Estimates, from a fitted model

# ML-estimated thermal conductivity [W/mK]; ML-estimated formation enthalpy [eV/atom]; ML-estimated bulk modulus [gigapascals]
CsBaF₃: 1.55 -3.6 36.6
Ba2GdTaSe6: 0.69 -1.8 54
TbAgTe₂: 0.91 -1.0 45.5
Hg3SbO4Br: 0.88 -0.8 49.6
MnCdO₃: 3.33 -1.7 192
Cs₄P₂PdS₈: 0.77 -1.0 14.9
CsTmSeO: 1.56 -2.6 52
V₇Te₈: 3.69 -0.52 59
ordered ZrSe₁.₅S₃.₅: 2.99 -0.9 24.4
LiAl3CdSb4: 3.18 -0.27 46.9
Ba₅Te₃: 1.75 -1.5 27.8
YBe₁₂.₃₅O₀.₆₅: 35.8 -0.33 126
ZnSnPN: 6.0 -0.19 97
NdAgSe₂: 0.92 -1.4 57
chromium(VI) fluoride (CrF₆): 1.57 -2.0 11.2
Pb₀.₈₉Sn₀.₁₁S: 1.02 -0.50 49.8
Ca₁.₀₃Mn₀.₈₄Mg₀.₁₀₉₂Ni₀.₀₀₅₈Fe₀.₀₁₅C₂O₆: 3.88 -2.2 98
HoNi₅P₃: 6.3 -0.8 175
LiAl₀.₆₂Lu₀.₃₈F₄: 3.54 -3.8 82
Sr2LuTaO6: 2.91 -3.5 151
SnTe₃In: 0.56 -0.28 29.2
ErCuSb: 8.4 -0.72 77
As₄ZnIn₈SnP₆: 4.99 -0.31 64
Mg₉Ti₂B₆O₂₂: 4.38 -3.0 130